| crystal | space group | case | method | remark | result |
|---|---|---|---|---|---|
| silver (111) on scandium phosphate (100) (zircon structure) | - | - | ML-r²SCAN+rVV10 with HSE06 band edges | - | n-type barrier height 1.95 eV |
| Ba0.5Pb0.5SnO3/SrTiO3 on Sr0.5Pb0.5Hf0.5Sn0.5O3(001) | - | - | an ML model of a dielectric-dependent hybrid+SOC | this method failed a lab check | valence band discontinuity ΔE<sub>v</sub> (positive if higher in Ba<sub>0.5</sub>Pb<sub>0.5</sub>SnO<sub>3</sub>) -0.41 eV |
| Hf17Mn3Si12 | R-3m | - | ML-DFT-r2SCAN | - | plasma frequency 1.67 eV |
| nickel (111) on tantalum pentoxide (110) (B-type pentoxide structure) | - | - | ML-r²SCAN+rVV10 with HSE06 band edges | - | n-type barrier height 1.87 eV |
| amorphous Sn<sub>0.71</sub>Hf<sub>0.18</sub>Al<sub>0.07</sub>In<sub>0.04</sub>O<sub>1.95</sub> | - | - | ML-r²SCAN with HSE06's shift | a learned potential made the glass; this method failed a lab check | predicted Tauc gap energy E<sub>T</sub> 2.83 eV |
| C<sub>7</sub>H<sub>4</sub>OCl<sub>2</sub> | P2<sub>1</sub>/m, No. 11 | - | ML-r²SCAN+rVV10 | - | ΔE<sub>f</sub> -0.15 eV atom⁻¹ |
| GdI<sub>3</sub> | P6<sub>3</sub>/m, No. 176 | - | ML-r²SCAN and HSE06 | - | ε<sub>inf</sub> 4.83 |
| HO<sub>3</sub>S<sub>2</sub>Sb<sub>2</sub>Tl | P1, No. 1 | S-site vacancy (VS) | ML-DD-RSH-CAM | further charges may be stable | (1+/0) donor level above the valence band 1.28 eV |